A Se_Hg center in BaHgSe2 [P-4m2, tetragonal] was studied in ML-r²SCAN with HSE06 band edges (remark: further charges may be stable), where its transition level above valence band (+1/0) equals 0.42 eV.

Interstitial P in B6P [P63] was studied in ML-DFT-HSE06 (remark: further charges may be stable), where its transition level above valence band (+1/0) equals 1.55 eV.

A Si_Ga center in Al3GaN4 [P-43m, cubic] was studied in ML-r²SCAN with HSE06 band edges (remark: further charges may be stable), where its transition level above valence band (+1/0) equals 4.58 eV.

N vacancy in Tb3NTe3 [I-42m] was studied in ML-r²SCAN with HSE06 band edges (remark: further charges may be stable; 4f levels left out), where its transition level above valence band (+1/0) equals 1.55 eV.

Within ML-r²SCAN with HSE06 band edges, a Ni_O center in zirconium dioxide [P21/c, monoclinic] (remark: further charges may be stable) is found to have a transition level above valence band (+1/0) of 3.45 eV.

Within ML-r²SCAN with HSE06 band edges, a Sr_i center in Sr2PoF2 [I4/mmm, tetragonal] (remark: further charges may be stable) is found to have a transition level above valence band (+1/0) of 2.47 eV.

Within ML-DD-RSH-CAM, an O_Cu center in CuNaPO4 [P21/c, monoclinic] (remark: further charges may be stable) is found to have a transition level above valence band (+1/0) of 2.26 eV.

Within ML-DFT-HSE06, a Na_i center in ErNaO2 [C2/c, monoclinic] (remark: further charges may be stable; 4f levels left out) is found to have a transition level above valence band (+1/0) of 5.93 eV.

Within ML-DFT-HSE06, Se on Sb's site in ZrRhSb [F-43m] (remark: further charges may be stable) is found to have a transition level above valence band (+1/0) of 1.47 eV.

Within ML-r²SCAN with HSE06 band edges, Si on P's site in Be3P2 [Ia-3] (remark: further charges may be stable) is found to have a transition level above valence band (+1/0) of 0.12 eV.

A Ho_i center in HoSbO4 [C2/c, monoclinic] was studied in ML-DFT-HSE06 (remark: further charges may be stable; 4f levels left out), where its transition level above valence band (+1/0) equals 4.02 eV.

An As_i center in zircon-type gadolinium arsenate was studied in ML-DD-RSH-CAM (remark: further charges may be stable), where its transition level above valence band (+1/0) equals 5.55 eV.

Within ML-DFT-HSE06, a Tm-for-Ag substitution in chalcopyrite silver indium ditelluride (remark: further charges may be stable; 4f levels left out) is found to have a transition level above valence band (+1/0) of 0.98 eV.

An As_Fr center in Sn2FrAs3 [Cc, monoclinic] was studied in ML-r²SCAN+rVV10 with HSE06 band edges (remark: further charges may be stable), where its transition level above valence band (+1/0) equals 0.21 eV.

Within ML-r²SCAN with HSE06 band edges, a Li_Zn center in ScZn2O2N [Cmc21, orthorhombic] (remark: further charges may be stable) is found to have a transition level above valence band (+1/0) of 0.57 eV.

Interstitial H in AgMgVO4 [Pnma] was studied in ML-r²SCAN with HSE06 band edges (remark: further charges may be stable), where its transition level above valence band (+1/0) equals 2.62 eV.

A N_O center in strontium orthogermanate [Fddd, orthorhombic] was studied in ML-DFT-HSE06 (remark: further charges may be stable), where its transition level above valence band (+1/0) equals 1.30 eV.

F on O's site in AlIrO3 [R3m] was studied in ML-DFT-HSE06 (remark: further charges may be stable), where its transition level above valence band (+1/0) equals 2.03 eV.

Within ML-DD-RSH-CAM, an Al_Ge center in germanium diselenide [Fdd2, orthorhombic] (remark: further charges may be stable) is found to have a transition level above valence band (+1/0) of 0.43 eV.

Within ML-r²SCAN with HSE06 band edges, an O_i center in C15H9NO3 [P-1, triclinic] (remark: further charges may be stable) is found to have a transition level above valence band (+1/0) of 0.41 eV.

Co on In's site in InGaO3 [P63/mmc] was studied in ML-r²SCAN with HSE06 band edges (remark: further charges may be stable), where its transition level above valence band (+1/0) equals 1.19 eV.

Br on Se's site in InSe [C2/m] was studied in ML-r²SCAN+rVV10 with HSE06 band edges (remark: further charges may be stable), where its transition level above valence band (+1/0) equals 1.58 eV.

Within ML-r²SCAN with HSE06 band edges, a Mg_Ca center in calcium hydride [Pnma, orthorhombic] (remark: further charges may be stable) is found to have a transition level above valence band (+1/0) of 0.76 eV.

A Si_Al center in aluminum tantalate [C2/m, monoclinic] was studied in ML-DD-RSH-CAM (remark: further charges may be stable), where its transition level above valence band (+1/0) equals 6.28 eV.

Interstitial Na in NaLiMg2P2 [F-43m] was studied in ML-r²SCAN with HSE06 band edges (remark: further charges may be stable), where its transition level above valence band (+1/0) equals 2.24 eV.

Vanadium substituting for cobalt in AlCoS2 [I-42d, tetragonal] was studied in ML-r²SCAN with HSE06 band edges (remark: further charges may be stable), where its transition level above valence band (+1/0) equals 1.55 eV.

Within ML-DD-RSH-CAM, a Si_Ga center in AlGa3P4 [P-43m, cubic] (remark: further charges may be stable) is found to have a transition level above valence band (+1/0) of 2.35 eV.

Within ML-r²SCAN+rVV10 with HSE06 band edges, interstitial Tl in TlScS2 [R-3m] (remark: further charges may be stable) is found to have a transition level above valence band (+1/0) of 1.20 eV.

A Se_Si center in SiAs2Se7 [P21/c, monoclinic] was studied in ML-r²SCAN+rVV10 with HSE06 band edges (remark: further charges may be stable), where its transition level above valence band (+1/0) equals 0.40 eV.

Cr on Al's site in AlN [P42/mnm] was studied in ML-DFT-HSE06 (remark: further charges may be stable), where its transition level above valence band (+1/0) equals 2.45 eV.

A Nb_i center in calcium pyroniobate [C2/m, monoclinic] was studied in ML-DFT-HSE06 (remark: further charges may be stable), where its transition level above valence band (+1/0) equals 4.30 eV.

Within ML-r²SCAN with HSE06 band edges, a Zr_Lu center in lutetium tantalate [I41/a, tetragonal] (remark: further charges may be stable) is found to have a transition level above valence band (+1/0) of 5.06 eV.